## RaAc2O4 in C2/c
ML-r2SCAN meta-GGA results
highest phonon frequency: 516 cm-1